These calculated values have been blurred a little, so none is exact.

In approximate DFT (r2SCAN), the energy change on moving the impurity from the main interface site to a substitutional site in the first silicon atomic layer associated with Be in place of Ge or Si at the interface of Si0.5Ge0.5 on Si(111) (1.95×10¹⁴ per cm²) (remark: the alloy is an ordered stand-in) is 0.35 eV.
The approximate DFT (r2SCAN) energy at the As site in bulk Al0.25Ga0.75As relative to the main interface site for P_As at the Al0.25Ga0.75As/GaAs(001) interface (1.56×10¹⁴/cm²) is 0.0 eV.
Density functional theory with approximate hybrid DFT (HSE06) puts the relative energy when substituting for Ga in the first In0.5Ga0.5P atomic layer (main interface site = 0) for Fe in place of Ga or In at the interface of In0.5Ga0.5P on GaAs(001) (1.56×10¹⁴ per cm²) at about 0.03 eV.
For B in place of Al or Ga at the interface of AlN on GaN(0001) (2.85×10¹⁴ per cm²), we find the approximate hybrid DFT (HSE06) energy on the Ga site in the third GaN atomic layer relative to the main interface site to be -0.02 eV.
The energy with respect to the main interfacial site when replacing Si in the silicon interior for Ga in place of Ge or Si at the interface of Si0.5Ge0.5 on Si(110) (1.19×10¹⁴ per cm²) (remark: the alloy is an ordered stand-in), according to approximate DFT (r2SCAN), is 0.30 eV.
As for an interfacial Ga_Ge or Ga_Si defect in the Si0.5Ge0.5/Si(110) heterostructure (1.19×10¹⁴/cm²) (remark: the alloy is an ordered stand-in), the energy with respect to the main interfacial site when replacing Si in the silicon interior with approximate hybrid DFT (HSE06) comes out at about 0.30 eV.
Question: For the Br interstitial at the interface between Si0.5Ge0.5 and the Si(001) substrate (1.69×10¹⁴/cm²) (remark: the alloy is an ordered stand-in), what is the energy of the interstitial configuration at the interface, measured from the primary interface site in approximate hybrid DFT (HSE06)? Answer: about -0.01 eV.
The approximate DFT (r2SCAN) value of the energy at the Ga site in bulk GaAs relative to the main interface site for Sc in place of Al or Ga at the interface of Al0.25Ga0.75As on GaAs(001) (1.56×10¹⁴ per cm²) is about 0.04 eV.
